Estimated by a model fitted to DFT

ML-estimated r2SCAN+rVV10 run on Rh(111) [Fm-3m]/MgCu2(110) [Fd-3m] finished: work of separation W_sep = 3.7 J m-2
ML-estimated r2SCAN+rVV10 run on Cu6Sn5(100) [C2/c]/TiSi(110) [Pnma] finished: work of separation W_sep = 2.3 J m-2
ML-estimated r2SCAN+rVV10 run on HoTl(110) [Pm-3m]/TiN(100) [Fm-3m] finished: work of separation W_sep = 1.7 J m-2
ML-estimated r2SCAN+rVV10 run on P63/mcm Zr5Al3C(10-10) on P41212 MgAs4(100) (remark: this method failed a lab check: work of separation) finished: work of separation W_sep = 2 J m-2
ML-estimated r2SCAN+rVV10 run on Fddd TiGe2(001) on Fm-3m Mg2Ge(110) (remark: this method failed a lab check: work of separation) finished: work of separation W_sep = 1.7 J m-2
ML-estimated r2SCAN+rVV10 run on K2Pt(111) [Fm-3m]/KLaO2(10-14) [R-3m] finished: work of separation W_sep = 0.3 J m-2
ML-estimated r2SCAN+rVV10 run on P21/m HfS3(001) on Pm-3m K3OI(100) finished: work of separation W_sep = 0.5 J m-2
ML-estimated r2SCAN+rVV10 run on Rh(001) on Al2O3(100) (β-gallia structure) (remark: this method failed a lab check: a work of adhesion's change between two substrates) finished: work of separation W_sep = 0.9 J m-2
ML-estimated r2SCAN+rVV10 run on Im-3m V(110) on P43212 ZnP2(001) (remark: this method failed a lab check: work of separation) finished: work of separation W_sep = 2.5 J m-2
ML-estimated r2SCAN+rVV10 run on Al(100) [Fm-3m]/CsCl(110) [Pm-3m] (remark: this method failed a lab check: work of separation) finished: work of separation W_sep = 0.3 J m-2
ML-estimated r2SCAN+rVV10 run on Pnnm NiSb2(101) on Pm-3m NdCd(111) finished: work of separation W_sep = 2.2 J m-2
ML-estimated r2SCAN+rVV10 run on Fe3Si(110) [Fm-3m]/BeS(110) [F-43m] (remark: this method failed a lab check: work of separation) finished: work of separation W_sep = 1.2 J m-2
ML-estimated r2SCAN+rVV10 run on Fm-3m HfN(100) on P63/mmc GaSe(0001) (remark: this method failed a lab check: work of separation) finished: work of separation W_sep = 1 J m-2
ML-estimated r2SCAN+rVV10 run on W(111) [Im-3m]/ZnS(100) [F-43m] (remark: this method failed a lab check: work of separation) finished: work of separation W_sep = 2.3 J m-2
ML-estimated r2SCAN+rVV10 run on Co2AlSi2(11-20) [P-3m1]/Ag(100) [Fm-3m] finished: work of separation W_sep = 2.3 J m-2
ML-estimated r2SCAN+rVV10 run on Mg3Nb6O11(11-20) [P-3m1]/CuI(110) [F-43m] finished: work of separation W_sep = 0.7 J m-2
ML-estimated r2SCAN+rVV10 run on YPtSb(110) [F-43m]/Se(10-10) [P3121] finished: work of separation W_sep = 1.2 J m-2
ML-estimated r2SCAN+rVV10 run on I-42d CuAlS2(103) on P63/mmc AgCoO2(0001) finished: work of separation W_sep = 1.7 J m-2
ML-estimated r2SCAN+rVV10 run on AlInAs2(112) [P-4m2] [zincblende (110)]/Sc2Te3(001) [Fddd] finished: work of separation W_sep = 1 J m-2
ML-estimated r2SCAN+rVV10 run on NiSi3P4(100) [I-42m]/BiVO4(010) [C2/c] finished: work of separation W_sep = 1 J m-2
ML-estimated r2SCAN+rVV10 run on Pb3O4(110) [Pbam]/ZrO2(111) [Fm-3m] finished: work of separation W_sep = 0.6 J m-2
ML-estimated r2SCAN+rVV10 run on MgH2(110) [P42/mnm]/LaAlO3(110) [Pm-3m] finished: work of separation W_sep = 1.5 J m-2
ML-estimated r2SCAN+rVV10 run on Cmcm HfSi2(021) on R-3m SrSn2As2(0001) finished: work of separation W_sep = 0.9 J m-2
ML-estimated r2SCAN+rVV10 run on BaNbO3(110) [Pm-3m]/ZrAl3(001) [I4/mmm] finished: work of separation W_sep = 1.6 J m-2
ML-estimated r2SCAN+rVV10 run on HgIn(10-14) [R-3m]/Te(10-10) [P3121] (remark: this method failed a lab check: work of separation) finished: work of separation W_sep = 0.8 J m-2
ML-estimated r2SCAN+rVV10 run on FeAl3Si2(001) [Pbcn]/LaMg2(100) [Fd-3m] finished: work of separation W_sep = 3 J m-2
ML-estimated r2SCAN+rVV10 run on W2B(101) (CuAl2 type)/Sn(100) interface (remark: this method has passed no lab check, and failed one on pairs that react) finished: work of separation W_sep = 2.9 J m-2
ML-estimated r2SCAN+rVV10 run on Au(100) [Fm-3m]/Li3NbO4(110) [I-43m] (remark: this method failed a lab check: work of separation) finished: work of separation W_sep = 0.6 J m-2
ML-estimated r2SCAN+rVV10 run on LiZnN(110) [F-43m]/LiAlGe(110) [F-43m] finished: work of separation W_sep = 1.3 J m-2
ML-estimated r2SCAN+rVV10 run on VH2(110) [Fm-3m]/Zr3Te(110) [I-4] finished: work of separation W_sep = 3.8 J m-2
ML-estimated r2SCAN+rVV10 run on P63/mmc Ru(10-10) on Fm-3m TbAs(100) finished: work of separation W_sep = 3.2 J m-2
ML-estimated r2SCAN+rVV10 run on Pd(111) on TaN-ended Ta2N(10−11) (ε-Fe2N structure) (remark: this method has passed no lab check, and failed one on pairs that react) finished: work of separation W_sep = 3.7 J m-2